BaSi in contact with diamond(110); ML-r²SCAN; areal energy density of the interface: 3.97 J m⁻²
MgCdSi2As4 (I-4); ML-r²SCAN; effective mass of a hole (m*$_{h}$): 0.45 m₀
Y$_{5}$Sn$_{3}$ in contact with Si(111), with segregated O; ML-r²SCAN with HSE06 band edges (remark: this method failed a lab check); n-SBH: 0.29 eV
a-Hf$_{0.7}$Sr$_{0.3}$O$_{0.815}$N$_{0.59}$; ML-r²SCAN+rVV10 (remark: a learned potential made the glass); volumetric mass density: 8.01 g cm⁻³